Machine-learning estimates for real and hypothetical materials (not calculations)

With ML-r²SCAN with HSE06 band edges, we obtain for a Tm-on-Zn substitution (Tm$_{Zn}$) in cubic In$_{2}$S$_{2}$Se$_{2}$Zn in F-43m, no. 216 (in the growth limit that most favours this defect) (remark: further charges may be stable) a defect formation energy at mid-gap of 0.5 eV.
With ML-HSE, we obtain for La9V5 in R-3 an estimated VBM–CBM gap of 0.0 eV.
Calculations on the KMgF$_{3}$ (110) (cubic perovskite structure)/Ni (001) interface with ML-r²SCAN+rVV10 with HSE06 band edges yield a φ$_{Bn}$ of 3.4 eV.
With ML-r²SCAN+rVV10, we obtain for amorphous 90.5HfO$_{2}$–5.3La$_{2}$O$_{3}$–4.2SiO$_{2}$ (mol%) (remark: a learned potential made the glass) a formation energy of -3.7 eV atom⁻¹.
With an ML model of a learned potential, we obtain for amorphous Ge$_{10}$As$_{12}$Ga$_{12}$Se$_{47}$S$_{19}$ a mass density (ρ) of 3.9 g cm⁻³.
Calculations on tetragonal Cl$_{6}$Fe$_{2}$Mn in P4$_{2}$/mnm, no. 136 with ML-r²SCAN+U and HSE06 yield a static ε$_{r}$ of 7.
With ML-r²SCAN+rVV10, we obtain for orthorhombic K$_{2}$Li$_{2}$Te$_{4}$Zr in Pnnm, no. 58 a CBM effective mass of 1.1 m0.
With an ML model of the study of adsorption in HSE06 (starting from r²SCAN's structures), we obtain for an orthorhombic N$_{5}$W$_{3}$(010) slab in Pbca, no. 61 an adsorption energy E$_{ads}$ of H at the HSE06 level of -1.2 eV.
With ML-r²SCAN+rVV10, we obtain for orthorhombic LaSe$_{5}$Y$_{4}$ in Immm, no. 71 a bulk modulus K of 85 GPa.
Calculations on the (100) surface of InO in I4/mmm (from the bulk band edges) with ML-r²SCAN yield an ionisation energy of 5.2 eV.
Calculations on La and Co on each other's sites in LaCo5Zn7 in Imm2 (charge: 0) with ML-r²SCAN yield an antisite pair formation energy (nearby sites) of 2.5 eV.
With ML-r²SCAN, we obtain for orthorhombic PSiW$_{2}$ in P2$_{1}$2$_{1}$2, no. 18 a formation energy of -0.3 eV atom⁻¹.